{"compound": "triclinic V2ZrSrNa4O10", "space_group": "P-1", "system": "interstitial O (O_i)", "method": "an ML model of the study of a defect (r²SCAN, against HSE06's band edges)", "remark": "further charges may be stable", "defect formation energy for a midgap Fermi level, minimized over the allowed atomic chemical potentials [eV]": 1.81}
{"compound": "CsSc5P6H6O20", "space_group": "P-1", "method": "ML-DFT-HSE06", "high-frequency relative permittivity": 2.74}